Surrogate-model predictions

Compound, Symmetry, System, Theory, Remark, Result
TiO2, I41/amd, "Te on interstitial sites, q = +4, anatase", estimated r2SCAN, -, migration barrier 1.67 eV
θ-Al2O3, -, interstitially diffusing Ta in charge state +3, estimated r2SCAN, -, hopping barrier for long-range diffusion 1.76 eV
wurtzite BeO, -, one In atom in place of a host Be atom adjacent to Re at a site normally held by Be, surrogate HSE06, -, fixed-charge binding energy for In_Be(-1) + Re_Be(-2) → In_Be–Re_Be(-3) 0.58 eV
AlAs, F-43m, "La interstitial [+3], zinc-blende", ML-estimated r2SCAN, -, migration barrier 1.54 eV
monoclinic HfO2, -, nearest-neighbor pair of an O_i interstitial and a phosphorus atom occupying an oxygen site, estimated HSE06, -, binding energy of the neutral pair 3.21 eV
fluorite-type CoSi2, -, Be_Co with a neighbouring V_Co, surrogate r2SCAN, -, migration barrier 2.48 eV
β-Si3N4, -, 1NN complex of a single P atom replacing N with a vacancy left by a missing Si atom, ML-HSE06, -, charge-conserving binding energy for P_N(+1) + v_Si(0) → P_N–v_Si(+1) 6.86 eV
Si, Fd-3m, "bromine migration by the interstitial mechanism, diamond-cubic, charge -1", ML-predicted r2SCAN, -, migration barrier 1.08 eV
GaN, P63mc, "+1 state of interstitially diffusing Mn, wurtzite", surrogate HSE06, -, energy barrier for diffusion (excluding formation) 1.2 eV
GaAs, F-43m, "interstitial hafnium diffusion, zinc-blende, charge +3", estimated r2SCAN, -, long-range migration barrier 2.01 eV
β-Ga2O3, -, one B atom in place of a host Ga atom with Cl on the O sublattice as its nearest neighbour, estimated HSE06, -, pair binding energy (B_Ga(0) + Cl_O(+1) → B_Ga–Cl_O(+1)) 0.84 eV
zinc-blende GaP, -, Ti on Ga's site next to interstitial C, ML-HSE06, -, binding energy (positive if they attract) (Fermi level at mid-gap) 0.93 eV
4H-SiC, -, P replacing a Si atom next to interstitial Li, surrogate HSE06, -, binding energy (attraction positive) for P_Si(+1) + Li_i(+1) → P_Si–Li_i(+2) -0.43 eV
"zircon, ZrSiO4", -, diffusing Pt interstitials in charge state 0, estimated r2SCAN, -, migration barrier 0.63 eV
rhombohedral LaAlO3, -, 1NN complex of the Ta_Al substitutional defect with the Co interstitial, estimated HSE06, shallow levels aren't counted, transition level below conduction band (+3/+2) 1.39 eV
cubic Y2O3, -, complex of the Sb-on-Y substitution and the Ni_Y substitutional defect at nearest-neighbour separation, ML-HSE06, shallow levels aren't counted, transition level above valence band (-4/-5) 5.63 eV